Every entry in this file is a machine-learned estimate of what the listed functional would return, not a calculated or measured result. Some random noise has been added.

We consider the nearest-neighbour pair of the Zn_Si substitutional defect and an extra Nb atom between lattice sites in silicon, for which the ML-HSE06 neutral binding energy (referenced to the two isolated neutral defects, positive if pairing is favoured) is about 2.06 eV.
The ML-HSE06 prediction for the association energy (energy released on pairing, with all species neutral) of the 1NN complex of the Ge monovacancy with Zr substituting for Si in SiGe (F-43m) is 2.85 eV.
If ML-r2SCAN is used for an extra B atom between lattice sites at the boundary between SiGe(110) and a film of Mo3Ge (remark: an idealized interface), the resulting interfacial segregation energy is -3.7 eV.
The neutral-pair binding energy (positive when the pair is more stable than its separate neutral parts) obtained with ML-HSE06 for the nearest-neighbour configuration of Bi on the Mo sublattice and an adsorbed Mn atom in monolayer MoSe2 is 2.34 eV.
For Ag(001) in contact with molybdenum disilicide-type WSi2(001) across an interface containing N impurities at 4.3e14 cm⁻² (remark: not checked against measurements), ML-r2SCAN gives the relaxed separation energy per unit area as 1.4 J/m2.
ML-r2SCAN+rVV10 | the Os(0001)/C-ended WC(0001) (tungsten carbide structure) interface with 6.8e14 atoms/cm² of Mn (remark: this method has passed no lab check, and failed one on pairs that react) | work of separation (relaxed separated slabs minus the joined interface, per unit area, with the impurity on its preferred side) | 3.38 J/m2
